Machine-learning estimates, not calculations

P63/mmc C(0001) on P6222 NbGe2(0001)
functional: ML-predicted r²SCAN+rVV10
work of separation W_sep: 0.5 J/m2

FeCo(110)/Ti3Se4(10-10) junction
functional: ML-predicted r²SCAN+rVV10
work of separation W_sep: 2.1 J/m2

Fm-3m TbAs(100) on I4/mmm MoSi2(001)
functional: ML-predicted r²SCAN+rVV10
work of separation W_sep: 1.5 J/m2

AlTi4N3(0001)/Ti3InN(111) junction
functional: ML-predicted r²SCAN+rVV10
work of separation W_sep: 5 J/m2

Pm-3m Pd3Sn(110) on Fm-3m Ba2MgWO6(110)
functional: ML-predicted r²SCAN+rVV10
remark: this method failed a lab check: work of separation
work of separation W_sep: 1.2 J/m2

Th(100)/NiSb(0001) junction
functional: ML-predicted r²SCAN+rVV10
work of separation W_sep: 3.8 J/m2

I4/mmm OsAl2(110) on P63/mmc SrAgP(10-10)
functional: ML-predicted r²SCAN+rVV10
work of separation W_sep: 1.4 J/m2

Ta3Al2C(100)/Mo3Al2C(100) junction
functional: ML-predicted r²SCAN+rVV10
work of separation W_sep: 5.5 J/m2

MoSe2(0001)/CaBr2(010) junction
functional: ML-predicted r²SCAN+rVV10
work of separation W_sep: 0.2 J/m2

CdBr2(0001) [4H polytype]/TeO2(110) junction
functional: ML-predicted r²SCAN+rVV10
work of separation W_sep: 0.2 J/m2

Ru5Si3(110)/HfRu(110) junction
functional: ML-predicted r²SCAN+rVV10
work of separation W_sep: 4.6 J/m2

Ti5Se4(110)/Si(100) junction
functional: ML-predicted r²SCAN+rVV10
remark: this method failed a lab check: work of separation
work of separation W_sep: 1.2 J/m2